Estimated by a model fitted to DFT

At the surrogate r2SCAN+rVV10 level, Fdd2 Y3Ge5(001) on P42/ncm AuI(001) (remark: this method failed a lab check: work of separation) shows a work of separation of 0.32 J/m².

At the surrogate r2SCAN+rVV10 level, monoclinic LaTaO4(001) covered by trigonal Co2AlSi2(01-11) (remark: this method failed a lab check: work of separation) shows a work of separation of 0.89 J/m².

According to surrogate r2SCAN+rVV10, tetragonal V8N(100) covered by rhombohedral NiS(11-20) has a work of separation of 4.42 J/m².

At the surrogate r2SCAN+rVV10 level, 413 MAX phase AlTi4N3(0001) covered by fcc Au(110) shows a work of separation of 4.21 J/m².

According to surrogate r2SCAN+rVV10, tetragonal TaO2(101) covered by tetragonal Pd4Se(110) has a work of separation of 2.5 J/m².

At the surrogate r2SCAN+rVV10 level, CuAu(101) on Bi2O3(−101) (bismite structure) (remark: this method failed a lab check: a work of adhesion's change between two substrates) shows a work of separation of 0.86 J/m².

At the surrogate r2SCAN+rVV10 level, cubic GeTe(100) covered by tetragonal Ta2Ni(110) (remark: this method failed a lab check: work of separation) shows a work of separation of 3.5 J/m².

At the surrogate r2SCAN+rVV10 level, cubic LaPd3(100) covered by B27-TiB(001) shows a work of separation of 4.64 J/m².

At the surrogate r2SCAN+rVV10 level, cubic YZn(100) covered by bcc Li(110) shows a work of separation of 1.7 J/m².

According to surrogate r2SCAN+rVV10, cubic CdF2(110) covered by cubic YH2(110) (remark: this method failed a lab check: work of separation) has a work of separation of 2.55 J/m².

At the surrogate r2SCAN+rVV10 level, tetragonal BPO4(100) covered by tetragonal Sr3SiO5(101) shows a work of separation of 1.44 J/m².

According to surrogate r2SCAN+rVV10, tetragonal Ba3SiO5(001) covered by fcc Au(110) (remark: this method failed a lab check: work of separation) has a work of separation of 0.92 J/m².

At the surrogate r2SCAN+rVV10 level, I-42d ZnSiAs2(110) on Pnma MoO3(100) shows a work of separation of 0.69 J/m².

According to surrogate r2SCAN+rVV10, β-Ta2N(0001) covered by hcp Lu(10-10) has a work of separation of 4.35 J/m².

According to surrogate r2SCAN+rVV10, Pm-3m MgAg(110) on Fm-3m TiN(100) has a work of separation of 1.16 J/m².

According to surrogate r2SCAN+rVV10, orthorhombic LaScO3(100) covered by rhombohedral Zr3O(10-11) (remark: this method failed a lab check: work of separation) has a work of separation of 1.81 J/m².

At the surrogate r2SCAN+rVV10 level, cubic Sc3InN(100) covered by orthorhombic Ir2Si(010) shows a work of separation of 3.95 J/m².

According to surrogate r2SCAN+rVV10, monoclinic Ga4GeO8(201) covered by MAX-phase Ti2GaN(10-11) (remark: this method failed a lab check: work of separation) has a work of separation of 3.05 J/m².

According to surrogate r2SCAN+rVV10, hexagonal Hf(0001) covered by cubic CoAl(100) has a work of separation of 6.46 J/m².

At the surrogate r2SCAN+rVV10 level, cubic TiC(100) covered by tetragonal WB(001) shows a work of separation of 4.32 J/m².

According to surrogate r2SCAN+rVV10, rock-salt PaN(100) covered by trigonal Ti6O(10-10) has a work of separation of 3.88 J/m².

According to surrogate r2SCAN+rVV10, bcc K(111) covered by MAX-phase Ti2AlN(0001) has a work of separation of 1.06 J/m².

At the surrogate r2SCAN+rVV10 level, orthorhombic P(010) covered by CrB-type TaB(010) (remark: this method failed a lab check: work of separation) shows a work of separation of 2.76 J/m².

At the surrogate r2SCAN+rVV10 level, hexagonal ZnO(11-20) covered by TaN(10-10) [P-62m] (remark: this method failed a lab check: work of separation) shows a work of separation of 2.63 J/m².

At the surrogate r2SCAN+rVV10 level, CsCl-type LiTl(100) covered by cubic LuRh2(100) shows a work of separation of 2.45 J/m².

At the surrogate r2SCAN+rVV10 level, tetragonal PtS(110) covered by orthorhombic FeSe2(010) shows a work of separation of 1.3 J/m².

At the surrogate r2SCAN+rVV10 level, tetragonal Ga2AsP(001) [zincblende (100)] covered by tetragonal TiSb2(101) (remark: this method failed a lab check: work of separation) shows a work of separation of 1.24 J/m².

According to surrogate r2SCAN+rVV10, Pnnm Pd2B(010) on P4/mcc TaTe4(100) has a work of separation of 1.28 J/m².

According to surrogate r2SCAN+rVV10, orthorhombic HfSi2(010) covered by orthorhombic HfSi(210) has a work of separation of 3.25 J/m².

According to surrogate r2SCAN+rVV10, cubic Na2S(111) covered by MoSi2-type TaNi2(001) (remark: this method failed a lab check: work of separation) has a work of separation of 0.81 J/m².

According to surrogate r2SCAN+rVV10, I4/mmm Mn2Au(110) on Fm-3m Cu(100) has a work of separation of 2.66 J/m².

At the surrogate r2SCAN+rVV10 level, β-Ta2N(11-2-1) covered by tetragonal Sn(101) shows a work of separation of 2.39 J/m².